Properties predicted by machine learning (not calculations):

Calculations on C11H19ClN2Pd (#2) with ML-HSE yield a predicted bandgap energy of 4.1 eV.
Calculations on BaCaZr2O6 (#44) with ML-r²SCAN yield an average linear thermal expansivity at room temperature of 9 10⁻⁶/K.
Calculations on the Br_{O} defect in SrIn2O4 (#62) with ML-r2SCAN with HSE06 band edges (remark: further charges may be stable) yield a transition level ε(0/+) measured from the VBM of 3.5 eV.
With ML-r²SCAN, we obtain for Hf5Sn3(0001) (#193) a vacuum work function of 3.5 eV.
With ML-r²SCAN, we obtain for amorphous Zr83Si17 oxynitride with 74% N (remark: a learned potential made the glass) an ε(0) of 27.
Calculations on the Cd(10-10)–ML PtSe2 interface with ML-r2SCAN+rVV10 with HSE06 band edges (remark: this method failed a lab check) yield an n-type SBH of 0.7 eV.
With ML-r²SCAN, we obtain for AgTiSiO4(101) (#62) an E_vac − E_VBM of 4.0 eV.
With ML-r²SCAN, we obtain for Ca2CoRhSn4(010) (#38) a vacuum work function of 3.9 eV.
Calculations on the LiB3O5(210)/K2Se3(010) heterojunction with ML-r2SCAN+rVV10 with HSE06 band edges yield a valence-band offset (LiB3O5 minus K2Se3) of -3.8 eV.
Calculations on Sr2Ca10Ga2Bi13As(112) (#123) with ML-r²SCAN yield a vacuum work function of 3.6 eV.
Calculations on Cs3ZnF8 (#186) with ML-r2SCAN+U yield a static dielectric constant of 7.
With ML-r2SCAN with hybrid band edges, we obtain for the Ge2Nb2O7/GaAs interface (remark: a learned potential made the glass; this method failed a lab check) a CBO (Ge2Nb2O7 relative to GaAs) of 0.9 eV.
Calculations on MgGaAlO4 (P4122) with ML-r²SCAN yield a hole effective mass mh* of 2.9 mₑ.
Calculations on a-HfO2–Ta2O5–GeO2 (59.4 mol% HfO2, 21.2 mol% Ta2O5, 19.4 mol% GeO2) with ML-r²SCAN (remark: a learned potential made the glass) yield an ε(0) of 16.
With ML-r2SCAN+rVV10, we obtain for a-In2O3–Ta2O5–Ga2O3 (59 mol% In2O3, 31 mol% Ta2O5, 10 mol% Ga2O3) (remark: a learned potential made the glass) a gravimetric density of 7.2 g/cc.
Calculations on a Mo3Si contact on 4H-SiC(000-1) with ML-r²SCAN yield an interfacial energy σ of 2.2 J m-2.